Machine-learning estimates, not calculations

Calculations on Gd3BiO3(100) (C2/m) on an AlInP2(001) (P-4m2) [zincblende (100)] substrate with ML-estimated r2SCAN+rVV10 yield a work of separation of 1 J/m². Calculations on CuAl2(110) (I4/mcm) on a Ni3Si(111) (Pm-3m) substrate with ML-estimated r2SCAN+rVV10 yield a work of separation of 3.9 J/m². With ML-estimated r2SCAN+rVV10, we obtain for Cr3C(001) (Pnma) on an YZn(100) (Pm-3m) substrate a work of separation of 3.5 J/m². Calculations on NiSi2(110) with a Na(110) overlayer with ML-estimated r2SCAN+rVV10 (remark: this method has passed no lab check, and failed one on pairs that react) yield a work of separation of 1.4 J/m². Calculations on Pd(111) (Fm-3m) on a TiSb2(110) (I4/mcm) substrate with ML-estimated r2SCAN+rVV10 yield a work of separation of 3.6 J/m². Calculations on RuO2(100) (P4_2/mnm) on a Pd(100) (Fm-3m) substrate with ML-estimated r2SCAN+rVV10 yield a work of separation of 1.9 J/m². Calculations on Fm-3m ZrN(100) on F-43m ErAuSn(110) with ML-estimated r2SCAN+rVV10 (remark: this method failed a lab check: work of separation) yield a work of separation of 1.9 J/m². With ML-estimated r2SCAN+rVV10, we obtain for Mg(10-10) (P6_3/mmc) on a ZrSi(010) (Cmcm) substrate a work of separation of 1.9 J/m². Calculations on VB(111) with a Ca(001) overlayer with ML-estimated r2SCAN+rVV10 (remark: this method has passed no lab check, and failed one on pairs that react) yield a work of separation of 2.2 J/m². Calculations on W(100) (Im-3m) on a MoC(10-10) (P-6m2) substrate with ML-estimated r2SCAN+rVV10 yield a work of separation of 5.9 J/m². Calculations on Pt2Si3(0001) (P6_3/mmc) on a MgSiAs2(110) (I-42d) substrate with ML-estimated r2SCAN+rVV10 (remark: this method failed a lab check: work of separation) yield a work of separation of 1.6 J/m². With ML-estimated r2SCAN+rVV10, we obtain for OsAs2(101) (Pnnm) on a GeTe(110) (Fm-3m) substrate a work of separation of 1.3 J/m². Calculations on MoGe2(100) (Pnma) on a ZnTe(100) (F-43m) substrate with ML-estimated r2SCAN+rVV10 (remark: this method failed a lab check: work of separation) yield a work of separation of 1 J/m². Calculations on CaAg(111) (Cmcm) on a Cd(10-10) (P6_3/mmc) substrate with ML-estimated r2SCAN+rVV10 yield a work of separation of 1.6 J/m². Calculations on I4/mmm MoSi2(101) on P63/mmc La(0001) with ML-estimated r2SCAN+rVV10 yield a work of separation of 3.2 J/m². Calculations on P4mm BaTiO3(100) on Fdd2 Au2O3(110) with ML-estimated r2SCAN+rVV10 yield a work of separation of 2.1 J/m². With ML-estimated r2SCAN+rVV10, we obtain for Ta2Se(001) (P4/nmm) on a TiB(001) (Pnma) substrate a work of separation of 1.3 J/m². With ML-estimated r2SCAN+rVV10, we obtain for Sr-ended SrMoO3(001) with an Al(001) overlayer (remark: this method has passed no lab check, and failed one on pairs that react) a work of separation of 0.9 J/m². With ML-estimated r2SCAN+rVV10, we obtain for Ni2Si(100) (Pnma) on a Zn2PN3(100) (Cmc2_1) substrate (remark: this method failed a lab check: work of separation) a work of separation of 2 J/m². Calculations on Ta2B(101) (I4/mcm) on a RuGe(110) (P2_13) substrate with ML-estimated r2SCAN+rVV10 (remark: this method failed a lab check: work of separation) yield a work of separation of 4.6 J/m². Calculations on P-6m2 MoC(11-20) on Fm-3m Au(100) with ML-estimated r2SCAN+rVV10 yield a work of separation of 3 J/m². With ML-estimated r2SCAN+rVV10, we obtain for ZnSnAs2(110) (I-42d) on a GaSb(110) (F-43m) substrate a work of separation of 1.5 J/m². With ML-estimated r2SCAN+rVV10, we obtain for TaN-ended tungsten carbide-type TaN(10−11) with a Li(110) overlayer (remark: this method has passed no lab check, and failed one on pairs that react) a work of separation of 2.3 J/m². With ML-estimated r2SCAN+rVV10, we obtain for Fm-3m CaO(100) on Cmc21 Sr2Nb2O7(010) a work of separation of 0.7 J/m². With ML-estimated r2SCAN+rVV10, we obtain for NdSF(001) (P4/nmm) on a BaMoO4(001) (I4_1/a) substrate a work of separation of 1 J/m². With ML-estimated r2SCAN+rVV10, we obtain for Th(111) (Fm-3m) on a SnF3(111) (Fm-3m) substrate (remark: this method failed a lab check: work of separation) a work of separation of 2 J/m². Calculations on Sr-ended SrVO3(001) with an Ag(111) overlayer with ML-estimated r2SCAN+rVV10 (remark: this method has passed no lab check, and failed one on pairs that react) yield a work of separation of 0.9 J/m². Calculations on Pnma Fe3C(010) on P6/mmm LaZn5(11-21) with ML-estimated r2SCAN+rVV10 yield a work of separation of 3.2 J/m². With ML-estimated r2SCAN+rVV10, we obtain for PdAs2(100) (Pa-3) on a V2AlC(0001) (P6_3/mmc) substrate a work of separation of 3.6 J/m². Calculations on ScPt(111) (Pm-3m) on an Ag2BaGeS4(100) (I-42m) substrate with ML-estimated r2SCAN+rVV10 (remark: this method failed a lab check: work of separation) yield a work of separation of 1.4 J/m². Calculations on Pb(111) (Fm-3m) on a Hf3Si2(100) (P4/mbm) substrate with ML-estimated r2SCAN+rVV10 yield a work of separation of 2.1 J/m². Calculations on Fd-3m CoAl2O4(111) on Pnma NdRhO3(011) with ML-estimated r2SCAN+rVV10 yield a work of separation of 2.7 J/m².